Machine-learning estimates, not calculations

## 3C-carborundum (No. 216), diffusion of interstitial O, -2 charge state
ML-predicted r²SCAN results
migration barrier: 2.9 eV

## corundum aluminum(III) oxide (No. 167), diffusion of interstitial Fe, +1 charge state
ML-estimated r²SCAN results
migration barrier: 2.51 eV